Output of a DFT surrogate for known or invented materials (not simulated directly)

Calculations on the Hf-terminated strontium hafnate (101)/tin(100) interface with ML-r2SCAN+rVV10 with HSE06 band edges yield an electron barrier of 2.40 eV.
With ML-r2SCAN+rVV10 with HSE06 band edges, we obtain for the corundum-structured indium oxide (0001)/CuZn(110) interface an electron barrier of -0.27 eV.
Calculations on the brookite-structured titanium dioxide (110)/ruthenium(0001) interface with ML-r2SCAN+rVV10 with HSE06 band edges yield an electron barrier of 0.54 eV.
With ML-r2SCAN+rVV10 with HSE06 band edges, we obtain for the yttrium tantalate (010)/rhodium(111) interface an electron barrier of 1.51 eV.
Calculations on the magnesium fluoride (110)/AgMg(110) interface with ML-r2SCAN+rVV10 with HSE06 band edges yield an electron barrier of 2.11 eV.
With ML-r2SCAN+rVV10 with HSE06 band edges, we obtain for the lithium oxide (111)/lead(111) interface an electron barrier of 4.98 eV.
Calculations on the lithium phosphate (010)/yttrium(0001) interface with ML-r2SCAN+rVV10 with HSE06 band edges yield an electron barrier of 2.57 eV.
With ML-r2SCAN+rVV10 with HSE06 band edges, we obtain for the lead fluoride (110)/nickel(111) interface an electron barrier of 2.43 eV.
Calculations on the Ca-terminated calcium stannate (010)/rhenium(0001) interface with ML-r2SCAN+rVV10 with HSE06 band edges yield an electron barrier of 0.36 eV.
With ML-r2SCAN+rVV10 with HSE06 band edges, we obtain for the ZrO2-terminated barium zirconate (001)/CuPd(110) interface an electron barrier of 2.08 eV.
With ML-r2SCAN+rVV10 with HSE06 band edges, we obtain for the zinc blende-structured silicon carbide (110)/molybdenum(110) interface an electron barrier of 0.55 eV.
With ML-r2SCAN+rVV10 with HSE06 band edges, we obtain for the zinc fluoride (100)/palladium(001) interface an electron barrier of 1.88 eV.
With ML-r2SCAN+rVV10 with HSE06 band edges, we obtain for the calcium titanate (100)/thallium(0001) interface an electron barrier of 0.19 eV.
Calculations on the lanthanum oxybromide (001)/hafnium(0001) interface with ML-r2SCAN+rVV10 with HSE06 band edges yield an electron barrier of 1.06 eV.
Calculations on the hafnium silicate (100)/palladium(111) interface with ML-r2SCAN+rVV10 with HSE06 band edges yield an electron barrier of 3.30 eV.
With ML-r2SCAN+rVV10 with HSE06 band edges, we obtain for the lanthanum indate (001)/indium(101) interface an electron barrier of 1.37 eV.
Calculations on the tantalum pentoxide (111)/calcium(001) interface with ML-r2SCAN+rVV10 with HSE06 band edges yield an electron barrier of 0.39 eV.
With ML-r2SCAN+rVV10 with HSE06 band edges, we obtain for the lead fluoride (111)/cadmium(0001) interface an electron barrier of 1.87 eV.
With ML-r2SCAN+rVV10 with HSE06 band edges, we obtain for TiAl(101) on AlN(10−10) (wurtzite structure) an electron barrier of 2.65 eV.
Calculations on CuAu(101) on WO3(010) (monoclinic tungsten trioxide structure) with ML-r2SCAN+rVV10 with HSE06 band edges yield an electron barrier of 0.09 eV.
With ML-r2SCAN+rVV10 with HSE06 band edges, we obtain for the barium fluoride (110)/copper(001) interface an electron barrier of 3.67 eV.
Calculations on the indium tantalate (010)/nickel(001) interface with ML-r2SCAN+rVV10 with HSE06 band edges yield an electron barrier of 1.78 eV.
With ML-r2SCAN+rVV10 with HSE06 band edges, we obtain for the bismuth oxychloride (001)/osmium(0001) interface an electron barrier of 0.08 eV.
Calculations on Ni(111) on CaTiO3(100) (orthorhombic perovskite structure) with ML-r2SCAN+rVV10 with HSE06 band edges yield an electron barrier of 0.24 eV.
Calculations on the β-silicon nitride-structured silicon nitride (10−10)/iridium(111) interface with ML-r2SCAN+rVV10 with HSE06 band edges yield an electron barrier of 3.98 eV.
Calculations on the lithium oxide (111)/rhenium(0001) interface with ML-r2SCAN+rVV10 with HSE06 band edges yield an electron barrier of 5.10 eV.
Calculations on W(110) on Ga2O3(010) (β-gallia structure) with ML-r2SCAN+rVV10 with HSE06 band edges yield an electron barrier of 0.57 eV.
With ML-r2SCAN+rVV10 with HSE06 band edges, we obtain for the Pb-terminated lead titanate (100)/scandium trialuminide (111) interface an electron barrier of 0.80 eV.
With ML-r2SCAN+rVV10 with HSE06 band edges, we obtain for the lead fluoride (111)/cobalt aluminide (110) interface an electron barrier of 2.24 eV.
Calculations on Ca(001) on GaPO4(01−12) (berlinite structure) with ML-r2SCAN+rVV10 with HSE06 band edges yield an electron barrier of 1.55 eV.
With ML-r2SCAN+rVV10 with HSE06 band edges, we obtain for the YLF(112)/lead(111) interface an electron barrier of 3.74 eV.
Calculations on the La-terminated lanthanum oxyorthosilicate (010)/tin(100) interface with ML-r2SCAN+rVV10 with HSE06 band edges yield an electron barrier of 2.42 eV.